Neural-network predictions for real and hypothetical materials

[ML-r²SCAN+rVV10] film of barium sulfide (100) on cubic cadmium selenide (100) (remark: this method failed a lab check): work of separation per unit area = 0.7 J/m2
[ML-r²SCAN+rVV10] CaC7Ti12O32 in Cm, #8, (10-1) surface plane: surface formation energy = 0.7 J/m2
[ML-r²SCAN] MgIn2 in P63/mmc, #194: Drude plasma frequency = 6.2 eV
[ML-r²SCAN] Sr3Cu2Cd2As4 in P-3m1, #164: modulus of rigidity (G) = 38 GPa
[ML-r²SCAN] ScFeNi2Ge2 in P3m1: Drude plasma frequency = 2.6 eV
[ML-PBEsol] AlSb2O6 in P4mm: incompressibility = 194 GPa
[ML-r²SCAN+U] BiFe(GaO3)2 in R-3, #148: E_form = -1.8 eV/atom
[ML-r²SCAN] Sc7Cu14TePd3Rh7 in I4mm: incompressibility = 150 GPa
[ML-r²SCAN+rVV10 with HSE06 band edges] GeSiS3 in P21/c, #14, Al atom occupying a Si lattice site, under the most favorable growth conditions for the defect (remark: further charges may be stable): E_form (E_F at midgap) = 0.0 eV
[ML-r²SCAN] zirconium in P63/mmc, #194, dilute limit of W doping: solution energy referenced to the solute's elemental chemical potential = 1.4 eV
[ML-r²SCAN+rVV10] Rb2TeCl4 in P4/mmm, #123, (100) surface plane: surface formation energy = 0.2 J/m2
[ML-r²SCAN with HSE06 band edges] La2MgGeO6 in R-3, N on O's site (remark: further charges may be stable): (1−/0) charge transition level above the VBM = 2.1 eV
[ML-r²SCAN] a-Al2O3 with a ReIr metal gate (remark: a learned potential made the glass; this method failed a lab check): Φ_m,eff = 4.7 eV
[ML-r²SCAN, quasi-harmonic to first order] V4CrSi3 in I4/mcm, #140: mean linear thermal expansion coefficient at 300 K from r2SCAN = 8 ×10⁻⁶ K⁻¹
[ML-r²SCAN] a-SiO2/(Sm,Sc)O_x/a-HfO2 (interlayer with Sm:Sc = 50:50 and 3.6×10¹⁴ cations cm⁻²) (remark: a learned potential made the glass; this method failed a lab check; the HfO2 is largely crystalline): threshold voltage shift = -0.33 V
[ML-r²SCAN with HSE06 band edges] Na2MnSe2 in Cmc21, N on Se's site, in the growth that favours it most (remark: further charges may be stable): E_form (E_F at midgap) = 2.2 eV
[ML-r²SCAN with HSE06's shift] TiLuHfOx glass (Ti:Lu:Hf = 82:12:6) (remark: a learned potential made the glass; this method failed a lab check): estimated Tauc-plot optical bandgap = 4.1 eV
[ML-r²SCAN] Fr3Hf2TcSn4O11 in P-1, #2: estimated electronic band gap = 1.6 eV
[ML-r²SCAN+D4] Nb5Te2Cl8 in C2/m, #12: estimated electronic band gap = 0.2 eV
[ML-r²SCAN] YAu4GaAl2 in P4/mmm: ρ(300 K) = 23 uOhm cm
[ML-HSE06 + spin-orbit coupling] germanium–ZnS1−xTex (x = 0.4375) heterointerface, coherently strained to (110)-oriented GaAs (remark: this method failed a lab check): conduction band offset ΔE_c (positive if lower in Ge) = 0.3 eV
[ML-r²SCAN on a learned potential's paths] TiCo7 in P-6m2, #187, Co vacancy migration, path: the easiest: migration energy = 0.8 eV
[ML-r²SCAN] Ti3Cu2Ni2Sn2Pt2 in R3m, #160: E_form = -0.5 eV/atom
[ML-r²SCAN with HSE06 band edges] antifluorite beryllium carbide, Si atom occupying a C lattice site, under the most favorable growth conditions for the defect (remark: further charges may be stable): E_form (E_F at midgap) = 4.8 eV